Surrogate-model predictions

ML-predicted HSE06 run on theta-Al2O3, complex of a beryllium atom occupying an aluminum site and a hydrogen atom at an interstitial site (remark: shallow levels aren't counted) finished: CBM-referenced depth of ε(0/-2) = 1.35 eV
ML-predicted HSE06 run on monoclinic HfO2, complex of a Mg atom occupying a Hf site and interstitial Cr (remark: shallow levels aren't counted) finished: transition level below conduction band (-2/-3) = 0.21 eV
surrogate HSE06 run on monoclinic ZrO2 (P21/c), Mn interstitial directly beside the Si_Zr substitutional defect (remark: shallow levels aren't counted) finished: -1/-2 thermodynamic level below the CBM = 0.25 eV
ML-HSE06 run on 4H-SiC (P63mc), one F atom in an interstitial position next to one Cr atom in an interstitial position (remark: shallow levels aren't counted) finished: 0/-1 thermodynamic level below the CBM = 0.27 eV
ML-HSE06 run on wurtzite AlN (P63mc), interstitial N atom immediately neighbouring Ni substituting for Al (remark: shallow levels aren't counted) finished: distance of the -2/-3 level below the conduction band = 0.3 eV
surrogate HSE06 run on zinc-blende GaAs (F-43m), nearest-neighbour pair of a single As atom replacing Ga and substitutional Zr on the Ga site (remark: shallow levels aren't counted) finished: ε(+2/+1) measured down from the conduction band edge = 0.92 eV
ML-predicted HSE06 run on wurtzite ZnO, first-neighbour pair formed by Cu at an interstitial site and an extra N atom between lattice sites (remark: shallow levels aren't counted) finished: +2/+1 level below the conduction band minimum = 1.96 eV
ML-predicted HSE06 run on β-Ga2O3, nearest-neighbor pair of a P_O substitution and manganese substituting for gallium (remark: shallow levels aren't counted) finished: energy of the +4/+3 transition below the conduction band bottom = 2.46 eV
ML-HSE06 run on wurtzite GaN, Cr_i interstitial beside S replacing a N atom (remark: shallow levels aren't counted) finished: charge transition level (+2/+1) below the conduction band minimum = 1.16 eV
surrogate HSE06 run on CaF2 (Fm-3m), nearest-neighbour configuration of the Mn-on-Ca substitution and Zr at a site normally held by Ca (remark: shallow levels aren't counted) finished: +2/+1 transition level relative to the CBM (downward) = 3.52 eV
surrogate HSE06 run on β-Si3N4, Zn occupying one Si site directly beside the Mn interstitial (remark: shallow levels aren't counted) finished: +1/0 transition level relative to the CBM (downward) = 4.76 eV